# Properties predicted by machine learning (not calculations)

CdMg2Sb2 (space group P3m1) by ML-r²SCAN+rVV10 => conduction-band effective mass 0.221 mₑ